Q: What does ML-r²SCAN+rVV10 with HSE06 band edges give for trigonal ZrSe2 (0001) contacted by CsCl-type NdCd (110) (remark: this method failed a lab check; 4f levels left out)?
A: The n-type SBH is 0.14 eV.

Q: What does ML-r²SCAN+rVV10 with HSE06 band edges give for triclinic In4Sn3O12 (001) contacted by hexagonal TaB2 (10-11) (remark: this method failed a lab check)?
A: The n-type SBH is -0.42 eV.

Task: estimate the ML-r²SCAN+rVV10 with HSE06 band edges result for P63/mmc Mo2GaC(10-12) on Pmc21 AlGaN2(010) [wurtzite (10-10)] (remark: this method failed a lab check).
Answer: n-type SBH 1.87 eV

Task: estimate the ML-r²SCAN+rVV10 with HSE06 band edges result for Pmn21 WTe2(001) on Fm-3m CdF2(110) (remark: this method failed a lab check).
Answer: n-type SBH 1.53 eV

Task: estimate the ML-r²SCAN+rVV10 with HSE06 band edges result for orthorhombic TaVO5 (100) contacted by fcc Cu (100) (remark: this method failed a lab check).
Answer: n-type SBH 0.04 eV

Q: What does ML-r²SCAN+rVV10 with HSE06 band edges give for rhombohedral B (01-12) contacted by hexagonal Re (10-11) (remark: this method failed a lab check)?
A: The n-type SBH is 1.27 eV.

Q: What does ML-r²SCAN+rVV10 with HSE06 band edges give for rhombohedral LaAlO3 (10-14) contacted by cubic Fe (110) (remark: this method failed a lab check)?
A: The n-type SBH is 1.17 eV.

Q: What does ML-r²SCAN+rVV10 with HSE06 band edges give for Pm-3m HfIr3(111) on Pnnm InS(100) (remark: this method failed a lab check)?
A: The n-type SBH is 0.21 eV.

Task: estimate the ML-r²SCAN+rVV10 with HSE06 band edges result for tetragonal Sr4As2O (110) contacted by fcc Ag (111) (remark: this method failed a lab check).
Answer: n-type SBH 1.13 eV

Q: What does ML-r²SCAN+rVV10 with HSE06 band edges give for orthorhombic CaCl2 (010) contacted by tetragonal Cr5B3 (001) (remark: this method failed a lab check)?
A: The n-type SBH is 2.40 eV.

Q: What does ML-r²SCAN+rVV10 with HSE06 band edges give for P63/mmc Cr2AlC(0001) on Fd-3m Y2Ti2O7(100) (remark: this method failed a lab check)?
A: The n-type SBH is 0.75 eV.

Q: What does ML-r²SCAN+rVV10 with HSE06 band edges give for orthorhombic SiSe2 (010) contacted by cubic YbHg (100) (remark: this method failed a lab check)?
A: The n-type SBH is 0.90 eV.

Q: What does ML-r²SCAN+rVV10 with HSE06 band edges give for Pm-3m CoAl(100) on Cmcm TlI(010) (remark: this method failed a lab check)?
A: The n-type SBH is 0.77 eV.

Task: estimate the ML-r²SCAN+rVV10 with HSE06 band edges result for triclinic HfZrO4 (001) [baddeleyite (001)] contacted by rhombohedral Ni3S2 (21-31) (remark: this method failed a lab check).
Answer: n-type SBH 1.85 eV

Q: What does ML-r²SCAN+rVV10 with HSE06 band edges give for cubic CdF2 (111) contacted by hexagonal Sm (0001) (remark: this method failed a lab check; 4f levels left out)?
A: The n-type SBH is 0.07 eV.

Q: What does ML-r²SCAN+rVV10 with HSE06 band edges give for BiAsO4 (100) [I41/amd] contacted by fcc Au (100) (remark: this method failed a lab check)?
A: The n-type SBH is 1.26 eV.